Machine-learning estimates, not calculations

The As$_{O}$-V$_{Hf}$ complex in ferroelectric orthorhombic HfO$_{2}$ was studied in ML-HSE06 (remark: shallow levels aren't counted), where its transition level (−3/−5) above E$_{v}$ equals 3.73 eV.

A pair made of a F-for-C substitution and vanadium at an interstitial site in 4H-CSi was studied in ML-predicted HSE06 (remark: shallow levels aren't counted), where its donor level (+1/0) above E$_{v}$ equals 1.94 eV.

Within ML-r2SCAN, Fe migration by the interstitial mechanism in Al2O3 (C2/m) (θ-phase, charge 0) is found to have a migration barrier of 0.17 eV.